Machine-learning estimates, not calculations

monoclinic HfZrO4 (hafnium zirconate) [#7], zirconium-site silicon paired with oxygen-site nitrogen (Si_Zr–N_O), ordered alloy structure by estimated hybrid DFT (HSE06) => binding energy (positive if they attract) (Fermi level at mid-gap) 0.49 eV